Surrogate-model predictions

{"compound": "fcc Ni(111)/monoclinic Ag2SiS3(001) junction", "method": "surrogate r2SCAN+rVV10", "remark": "this method failed a lab check: work of separation", "work of interfacial separation [J/m²]": 1.33}
{"compound": "Ir(001)/LiCl(110)", "method": "surrogate r2SCAN+rVV10", "remark": "this method failed a lab check: a work of adhesion's change between two substrates", "work of separation (WoS) [J/m²]": 0.71}
{"compound": "fcc Ac(100)/cubic BaZrO3(100) junction", "method": "surrogate r2SCAN+rVV10", "remark": "this method failed a lab check: work of separation", "work of interfacial separation [J/m²]": 2.01}
{"compound": "cubic LaMg(110)/cubic LaCd(110) junction", "method": "surrogate r2SCAN+rVV10", "work of interfacial separation [J/m²]": 1.86}
{"compound": "cubic Fe(100)/bcc Li(100) junction", "method": "surrogate r2SCAN+rVV10", "work of interfacial separation [J/m²]": 2.19}
{"compound": "cubic LaMg(110)/cubic LaRh2(110) junction", "method": "surrogate r2SCAN+rVV10", "work of interfacial separation [J/m²]": 2.93}
{"compound": "P-3m1 SrMg2N2(0001) on P63/mmc Li3As(0001)", "method": "surrogate r2SCAN+rVV10", "work of interfacial separation [J/m²]": 1}
{"compound": "orthorhombic Ag3Sn(001)/tetragonal Ag2BaGeS4(110) junction", "method": "surrogate r2SCAN+rVV10", "remark": "this method failed a lab check: work of separation", "work of interfacial separation [J/m²]": 0.96}
{"compound": "cubic GaN(110)/cubic HfPdSn(110) junction", "method": "surrogate r2SCAN+rVV10", "work of interfacial separation [J/m²]": 2.7}
{"compound": "cubic YPt3(100)/rhombohedral KErTe2(10-14) junction", "method": "surrogate r2SCAN+rVV10", "remark": "this method failed a lab check: work of separation", "work of interfacial separation [J/m²]": 1.71}
{"compound": "monoclinic NbAs2(20-1)/tetragonal TiAl3(001) junction", "method": "surrogate r2SCAN+rVV10", "work of interfacial separation [J/m²]": 2.96}
{"compound": "PuBr3-type DyCl3(021)/TiO2(101) [I4_1/amd] junction", "method": "surrogate r2SCAN+rVV10", "work of interfacial separation [J/m²]": 0.49}